ML-DFT (r2SCAN) gives a neutral N vacancy in Hf8Ti9Al6In3N11 in P3m1 (N-rich) a formation energy of 3.7 eV. ML-DFT (r2SCAN) predicts that a neutral Vac<sub>Se</sub> center in Be<sub>2</sub>SeS in R-3m, #166 (Se-rich chemical potentials) has a formation energy of 4.3 eV. ML-DFT (r2SCAN) gives a neutral Vac<sub>Bi</sub> center in Gd<sub>5</sub>Bi<sub>3</sub> in P6<sub>3</sub>/mcm, #193 (Bi-rich chemical potentials) a formation energy of 3.7 eV. ML-DFT (r2SCAN) gives a neutral Vac<sub>O</sub> center in LaHfTi<sub>3</sub>ZnO<sub>7</sub> in I4<sub>1</sub>/amd, #141 (O-rich chemical potentials) a formation energy of 5.9 eV. ML-DFT (r2SCAN) gives a neutral Vac<sub>B</sub> center in CrNbB<sub>2</sub> in I4<sub>1</sub>/amd, #141 (B-rich chemical potentials) a formation energy of 2.1 eV. ML-DFT (r2SCAN) gives a neutral Pd vacancy in Mn3Pd6Bi in P21/m (Pd-rich) a formation energy of 1.0 eV. ML-DFT (r2SCAN) gives a neutral Vac<sub>Pd</sub> center in PdGa<sub>6</sub>Ge<sub>2</sub> in P-62m, #189 (Pd-rich chemical potentials) a formation energy of 1.6 eV. ML-DFT (r2SCAN) predicts that a neutral Va<sub>N</sub> center in Mn<sub>5</sub>VCr<sub>6</sub>N<sub>12</sub> in P4mm, #99 (N-rich chemical potentials) has a formation energy of 0.7 eV.